Machine-learning estimates, not calculations

ML-estimated r²SCAN+rVV10 run on Pm-3m MgPd(111) on P63/mmc Ti3Al(0001) finished: work of separation = 3.41 J/m²
ML-estimated r²SCAN+rVV10 run on Immm Ti3B4(001) on Cmcm YGe(111) finished: work of separation = 2.2 J/m²
ML-estimated r²SCAN+rVV10 run on cubic Rb2Te (111) covered by rhombohedral Al4C3 (0001) finished: work of separation = 0.28 J/m²
ML-estimated r²SCAN+rVV10 run on P63/mmc Re(0001) on F-43m ZnSe(111)A (remark: this method failed a lab check: work of separation) finished: work of separation = 1.44 J/m²
ML-estimated r²SCAN+rVV10 run on cubic Cu (111) covered by cubic LaMg2 (110) finished: work of separation = 2.44 J/m²
ML-estimated r²SCAN+rVV10 run on Fm-3m Al(100) on Cmcm AgCuS(010) (remark: this method failed a lab check: work of separation) finished: work of separation = 1.66 J/m²
ML-estimated r²SCAN+rVV10 run on cubic LaCd (111) covered by cubic LaRu2 (111) finished: work of separation = 2.96 J/m²
ML-estimated r²SCAN+rVV10 run on Pm-3m Cu3Au(111) on P4/mmm CoPt(001) finished: work of separation = 3.36 J/m²
ML-estimated r²SCAN+rVV10 run on orthorhombic LiC (101) covered by tetragonal TiAl (101) (remark: this method failed a lab check: work of separation) finished: work of separation = 1.67 J/m²
ML-estimated r²SCAN+rVV10 run on trigonal La2O2S (0001) covered by rhombohedral Bi (0001) (remark: this method failed a lab check: work of separation) finished: work of separation = 0.36 J/m²
ML-estimated r²SCAN+rVV10 run on cubic CdSe (111)A covered by tetragonal In (101) (remark: this method failed a lab check: work of separation) finished: work of separation = 0.74 J/m²
ML-estimated r²SCAN+rVV10 run on orthorhombic V6Si5 (110) covered by hexagonal V2AlC (0001) finished: work of separation = 5.17 J/m²
ML-estimated r²SCAN+rVV10 run on cubic Ti3InN (100) covered by cubic Co2FeAl (100) finished: work of separation = 5.53 J/m²
ML-estimated r²SCAN+rVV10 run on cubic Ag (111) covered by cubic Pd (111) finished: work of separation = 3 J/m²
ML-estimated r²SCAN+rVV10 run on P63/mmc Ti3AlC2(0001) on P21/c MoO2(10-1) finished: work of separation = 4.42 J/m²
ML-estimated r²SCAN+rVV10 run on Pt(111) on NbN(001) (rock salt structure) (remark: this method has passed no lab check, and failed one on pairs that react) finished: work of separation = 3.5 J/m²